Ge5Pd6 has an ML-estimated Young's modulus of 125 GPa at room temperature.
The ML-estimated bulk modulus B of Mg3LuAl6H27 is of order 31.9 GPa.
By comparison, the ML-estimated C_44 of strontium bromate is 18.3 GPa.
Bear in mind that PtSb4 has an ML-estimated volume per atom of 26.0 Å³/atom.
For Na2HgBr4, the room-temperature ML-estimated band gap is 4.56 eV.
Figure 3. Structure of Cu3TePbSe7, whose ML-estimated band gap is 0.71 eV.
The room-temperature ML-estimated bandgap of CoAsO4 comes to 1.71 electron-volts.
ML-estimated bulk modulus K (CaFe2Al9): 90 GPa